Estimates, from a fitted model

Columns: ML-estimated highest phonon frequency [THz]; ML-estimated total thermal conductivity [W/(cm K)]
CeTb3S6 | 9.74 0.0129
Ir0.99Mn0.01 | 5.98 1.29
RbIOF4 | 21.9 0.0053
InGeS | 9.89 0.074
Mg0.2Ca0.8ZnF4 | 15.4 0.0228
La2Ca0.01Mg0.99PtO6 | 20.4 0.0347
Rb2NiO4 | 25.9 0.0161
CaCu2.01Zn0.99Ti4O12 | 23.3 0.0238
Li2.5Mn3Ni0.5O8 | 20.0 0.0355
Br8KPt2Rb3 | 7.01 0.0065
LiFeVHO5 | 50.9 0.0320
Cs2PdN2 | 33.5 0.0171
Zn2SiS4 | 16.1 0.0313
C8Cr | 45.3 0.411
PAsSe2O8 | 31.4 0.0332